Estimated by a model fitted to DFT

Compound; Functional; Remark; Work of separation W_sep [J m-2]
I4/mcm Mo5Ge3(101) on P63/mmc MoSe2(0001); estimated r2SCAN+rVV10; this method failed a lab check: work of separation; 0.93
hexagonal Hf₃Al₃C₅ (0001)/tetragonal La₂Pd₂O₅ (110) stack; estimated r2SCAN+rVV10; this method failed a lab check: work of separation; 2.94
hexagonal Nb₅N₆ (101̄0)/tetragonal HfO₂ (001) stack; estimated r2SCAN+rVV10; this method failed a lab check: work of separation; 2.66
tetragonal Gd₂BiO₂ (103)/tetragonal TiAlN₂ (001) [rock salt (100)] stack; estimated r2SCAN+rVV10; -; 1.46